Estimated by a model fitted to DFT

ML-HSE06 hybrid DFT predicts that the Bi_Si–Li_Si pair in 4H-SiC has a pair binding energy (energy released on pairing) for neutral pair from neutral constituents of 2.77 eV.
ML-estimated HSE06 hybrid DFT predicts that the In_Ga–Se_P pair in zinc-blende GaP has a pair binding energy (energy released on pairing) for Fermi level in the middle of the gap of 0.03 eV.
surrogate HSE06 hybrid DFT predicts that the Ge_Al–Na_Al pair in 2H-AlN has a pair binding energy (energy released on pairing) for (Ge_Al-Na_Al)′ formed from Ge_Al• + Na_Al′′ of 1.15 eV.
ML-predicted HSE06 hybrid DFT predicts that Ge on Zr's site next to Si on Zr's site in monoclinic ZrO2 (P21/c) has a pair binding energy (energy released on pairing) for Fermi level at the host's own trapped hole's level of 0.43 eV.
ML-HSE06 hybrid DFT predicts that the O_F–V_F pair in fluorite CaF₂ has a pair binding energy (energy released on pairing) for (O_F-V_F)• formed from O_F× + V_F• of 0.21 eV.
ML-predicted HSE06 hybrid DFT gives the C_P–Ca_In pair in zinc-blende InP a pair binding energy (energy released on pairing) for (C_P-Ca_In)•• formed from C_P′ + Ca_In′ + 4 h⁺ of 0.18 eV.
surrogate HSE06 hybrid DFT predicts that Be on Al's site next to Ge on Al's site in α-Al2O3 (R-3c) has a pair binding energy (energy released on pairing) for (Be_Al-Ge_Al)•• formed from Be_Al• + Ge_Al• of -0.12 eV.
ML-HSE06 hybrid DFT predicts that Na on Mg's site next to interstitial Fe in MgO (Fm-3m) has a pair binding energy (energy released on pairing) for (Na_Mg-Feᵢ)• formed from Na_Mg′ + Feᵢ•• of 1.13 eV.
ML-HSE06 hybrid DFT predicts that the Ca_Ga–Nᵢ pair in wurtzite GaN (P6₃mc, No. 186) has a pair binding energy (energy released on pairing) for neutral pair from neutral constituents of 2.41 eV.
surrogate HSE06 hybrid DFT gives C on La's site next to C on O's site in hexagonal La2O3 (P-3m1) a pair binding energy (energy released on pairing) for (C_La-C_O)′′′′′ formed from C_La′′′ + C_O′′ of 1.45 eV.
ML-estimated HSE06 hybrid DFT gives Mo on Ti's site next to interstitial Fe in tetragonal SrTiO3 (I4/mcm) a pair binding energy (energy released on pairing) for (Mo_Ti-Feᵢ)••••• formed from Mo_Ti•• + Feᵢ••• of -0.26 eV.
surrogate HSE06 hybrid DFT gives the O_Hf–Y_Hf pair in monoclinic HfO₂ (P2₁/c, No. 14) a pair binding energy (energy released on pairing) for Fermi level at the conduction band minimum of -0.27 eV.
surrogate HSE06 hybrid DFT predicts that the P_Si–Zr_Si pair in hafnon (HfSiO₄) has a pair binding energy (energy released on pairing) for (P_Si-Zr_Si)′′′ formed from P_Si′′′ + Zr_Si× of 0.68 eV.
ML-HSE06 hybrid DFT gives the O_Te–Nᵢ pair in zinc-blende CdTe (F4̄3m, No. 216) a pair binding energy (energy released on pairing) for neutral pair from neutral constituents of 0.64 eV.
estimated HSE06 hybrid DFT predicts that the B_Hf–Y_Zr pair in ZrHfO₄ (Pc, No. 7) (ordered alloy) has a pair binding energy (energy released on pairing) for (B_Hf-Y_Zr)′′′′ formed from B_Hf′′′ + Y_Zr′ of -0.15 eV.
estimated HSE06 hybrid DFT predicts that the Hf_W–Hf_W pair in 2H-WS₂ has a pair binding energy (energy released on pairing) for Fermi level in the middle of the gap of -0.39 eV.
ML-HSE06 hybrid DFT predicts that the B_Si–Kᵢ pair in beta-Si₃N₄ (P6₃/m, No. 176) has a pair binding energy (energy released on pairing) for (B_Si-Kᵢ)′′ formed from B_Si′ + Kᵢ′ of -0.11 eV.
estimated HSE06 hybrid DFT gives the Sc_Ga–Liᵢ pair in monoclinic Ga₂O₃ a pair binding energy (energy released on pairing) for Fermi level in the middle of the gap of 0.06 eV.
surrogate HSE06 hybrid DFT gives the Sn_C–Liᵢ pair in diamond (C) a pair binding energy (energy released on pairing) for (Sn_C-Liᵢ)′ formed from Sn_C× + Liᵢ′ of 2.39 eV.
ML-predicted HSE06 hybrid DFT predicts that the In_Si–Fᵢ pair in sinoite (Si₂N₂O) has a pair binding energy (energy released on pairing) for neutral pair from neutral constituents of 1.3 eV.
estimated HSE06 hybrid DFT predicts that the Re_Si–Beᵢ pair in α-quartz SiO₂ (P3₂21, No. 154) has a pair binding energy (energy released on pairing) for (Re_Si-Beᵢ)• formed from Re_Si× + Beᵢ• of 2.93 eV.
ML-estimated HSE06 hybrid DFT gives the C_Ga–Nᵢ pair in zinc-blende GaAs (F4̄3m, No. 216) a pair binding energy (energy released on pairing) for (C_Ga-Nᵢ)•• formed from C_Ga• + Nᵢ• of 0.85 eV.
ML-HSE06 hybrid DFT gives the Cᵢ–Feᵢ pair in B3 AlAs a pair binding energy (energy released on pairing) for (Cᵢ-Feᵢ)•• formed from Cᵢ• + Feᵢ• of 0.7 eV.
ML-HSE06 hybrid DFT gives C on Ga's site next to Ta on Ga's site in zinc-blende GaSb (F-43m) a pair binding energy (energy released on pairing) for neutral pair from neutral constituents of 0.18 eV.